Surrogate-model predictions

Crystal; Theory; Remark; Work of separation [J/m²]
Fm-3m TaC(100)/Fm-3m LaSb(100); surrogate r²SCAN+rVV10; -; 1.12
Fm-3m YP(100)/Fm-3m Rh2P(100); surrogate r²SCAN+rVV10; -; 3.74
Pnma PdSi(011)/R-3m Sr3P2O8(01-12); surrogate r²SCAN+rVV10; this method failed a lab check: work of separation; 1.08
Ta(110) on VSi2(11−21) (C40 structure); surrogate r²SCAN+rVV10; this method has passed no lab check, and failed one on pairs that react; 4.31
P41212 MgAs4(100)/Pm-3m PbTiO3(100); surrogate r²SCAN+rVV10; -; 0.66
Fd-3m LaPt2(110)/P63mc GaN(11-20); surrogate r²SCAN+rVV10; this method failed a lab check: work of separation; 2.1
Pm-3m HoHg(111)/F-43m YPtSb(110); surrogate r²SCAN+rVV10; this method failed a lab check: work of separation; 2.18
R-3m PdCoO2(0001)/P63/mmc Na3As(10-10); surrogate r²SCAN+rVV10; this method failed a lab check: work of separation; 2.07
R-3m RbSmO2(0001)/P21/c NdCuS2(001); surrogate r²SCAN+rVV10; -; 0.56
AlF3(11−20) (rhombohedral trifluoride type)/Rh(111) interface; surrogate r²SCAN+rVV10; this method failed a lab check: a work of adhesion's change between two substrates; 0.3
P63/mmc Hf(10-11) on Pm-3m TmTl(100); surrogate r²SCAN+rVV10; -; 2.88
R-3 Mo3Te4(10-11)/Fd-3m LaNi2(100); surrogate r²SCAN+rVV10; -; 2.26
Pm-3m AuZn(110)/P21/m HfSe3(001); surrogate r²SCAN+rVV10; this method failed a lab check: work of separation; 0.68
P6/mmm TaB2(10-11) on I-42d CdSnAs2(110); surrogate r²SCAN+rVV10; this method failed a lab check: work of separation; 1.42
Fm-3m NiO(100)/R-3m CuFeO2(01-12); surrogate r²SCAN+rVV10; -; 1.91
P63mc MgTe(11-20)/Fm-3m RbI(110); surrogate r²SCAN+rVV10; -; 0.26
Pnnm CuSe2(101)/Pnnm PtGe2(010); surrogate r²SCAN+rVV10; -; 1.15
R3m NiS(10-11)/Pm-3m CuAu3(111); surrogate r²SCAN+rVV10; -; 1.66
P-3m1 SrMg2As2(10-11)/P212121 BeO2H2(101); surrogate r²SCAN+rVV10; -; 0.5
Pm-3m Sc3InN(111)/Fm-3m Na2Se(111); surrogate r²SCAN+rVV10; this method failed a lab check: work of separation; 0.86
R-3m Y2C(0001)/R-3m RbErS2(0001); surrogate r²SCAN+rVV10; this method failed a lab check: work of separation; 0.2
I4/mmm WSi2(001) on P63/mmc Zr(10-10); surrogate r²SCAN+rVV10; -; 4.48
Pm-3m YB6(111)/Fm-3m Ag(111); surrogate r²SCAN+rVV10; -; 1.65
Pm-3n Mo3Si(100) on Fd-3m LaRu2(100); surrogate r²SCAN+rVV10; -; 4.37
Fm-3m LuS(100)/P63/mcm Hf5Ge3(10-10); surrogate r²SCAN+rVV10; -; 2.36
P6/mmm HfB2(11-20)/Cmcm NaAlF4(010); surrogate r²SCAN+rVV10; this method failed a lab check: work of separation; 1.16
Fm-3m Al(111)/I4/mmm Sr4As2O(001); surrogate r²SCAN+rVV10; this method failed a lab check: work of separation; 1.03
Pm-3m BaNbO3(100)/P6/mmm AlB2(0001); surrogate r²SCAN+rVV10; -; 2.39
Cmcm NiB(010)/P6/mmm TiB2(0001); surrogate r²SCAN+rVV10; -; 5.17
SrO-terminated SrTiO3(001) (cubic perovskite type)/Al3Sc(111) interface; surrogate r²SCAN+rVV10; this method failed a lab check: a work of adhesion's change between two substrates; 0.89
P-62m Pt2Ge(10-10)/Fm-3m Pt(100); surrogate r²SCAN+rVV10; -; 3.92
I4/mmm TiAl3(101) on Fm-3m Ca(100); surrogate r²SCAN+rVV10; -; 1.9